BaHfxSn1−xO3 (x = 0.75)/Y0.5Bi0.5Sc0.75Lu0.25O3 heterostructure, pseudomorphic on Ba0.5Sr0.5Hf0.25Sn0.75O3(001) | an ML model of a dielectric-dependent hybrid with spin–orbit coupling (remark: this method failed a lab check) | VBO (BaHf0.75Sn0.25O3 relative to Y0.5Bi0.5Sc0.75Lu0.25O3) -1.4 eV
KNbO3/Ba0.5Ca0.5Hf0.75Ge0.25O3 heterostructure, pseudomorphic on Ba0.5Ca0.5Hf0.75Ge0.25O3(001) | an ML model of a dielectric-dependent hybrid with spin–orbit coupling (remark: this method failed a lab check) | VBO (KNbO3 relative to Ba0.5Ca0.5Hf0.75Ge0.25O3) 0.5 eV
LaxY1−xGaO3 (x = 0.5)/NaSbO3 heterostructure, pseudomorphic on LaAlO3(001) | an ML model of a dielectric-dependent hybrid with spin–orbit coupling (remark: this method failed a lab check) | VBO (La0.5Y0.5GaO3 relative to NaSbO3) 0.8 eV
PbTiO3/K0.5Na0.5SbO3 on SrTiO3(001) | an ML model of a dielectric-dependent hybrid with spin–orbit coupling (remark: this method failed a lab check) | VBO (PbTiO3 relative to K0.5Na0.5SbO3) 1.8 eV
β-Al1.5In0.5O3/β-Al0.75Ga1.25O3 on β-Al0.25In0.25Ga1.5O3(010) | an ML model of a dielectric-dependent hybrid with spin–orbit coupling (remark: this method failed a lab check) | VBO (β-Al1.5In0.5O3 relative to β-Al0.75Ga1.25O3) -0.3 eV
β-Al1.25In0.25Ga0.5O3/β-Al1.25In0.5Ga0.25O3 heterostructure, pseudomorphic on β-Ga2O3(010) | an ML model of a dielectric-dependent hybrid with spin–orbit coupling (remark: this method failed a lab check) | VBO (β-Al1.25In0.25Ga0.5O3 relative to β-Al1.25In0.5Ga0.25O3) 0.0 eV
SrGeO3/NaSbO3 heterostructure, pseudomorphic on SrTiO3(001) | an ML model of a dielectric-dependent hybrid with spin–orbit coupling (remark: this method failed a lab check) | VBO (SrGeO3 relative to NaSbO3) 0.9 eV
β-Al0.5Ga1.5O3/β-Al2O3 on β-Al0.25In0.25Ga1.5O3(010) | an ML model of a dielectric-dependent hybrid with spin–orbit coupling (remark: this method failed a lab check) | VBO (β-Al0.5Ga1.5O3 relative to β-Al2O3) 0.2 eV
BaSnO3/SrZrO3 heterostructure, pseudomorphic on PbSnO3(001) | an ML model of a dielectric-dependent hybrid with spin–orbit coupling (remark: this method failed a lab check) | VBO (BaSnO3 relative to SrZrO3) -0.1 eV
β-(AlxGa1−x)2O3 (x = 0.375)/β-LuScO3 heterostructure, pseudomorphic on β-Al0.25Ga1.75O3(−201) | an ML model of a dielectric-dependent hybrid with spin–orbit coupling (remark: this method failed a lab check) | VBO (β-Al0.75Ga1.25O3 relative to β-LuScO3) -0.6 eV
β-Al1.5In0.25Ga0.25O3/β-AlxIn1−xGaO3 (x = 0.75) heterostructure, pseudomorphic on β-Al1.25In0.25Ga0.5O3(001) | an ML model of a dielectric-dependent hybrid with spin–orbit coupling (remark: this method failed a lab check) | VBO (β-Al1.5In0.25Ga0.25O3 relative to β-Al0.75In0.25GaO3) -0.3 eV
β-(AlxGa1−x)2O3 (x = 0.25)/β-Al0.75In0.5Ga0.75O3 heterostructure, pseudomorphic on β-Al1.25Ga0.75O3(010) | an ML model of a dielectric-dependent hybrid with spin–orbit coupling (remark: this method failed a lab check) | VBO (β-Al0.5Ga1.5O3 relative to β-Al0.75In0.5Ga0.75O3) -0.1 eV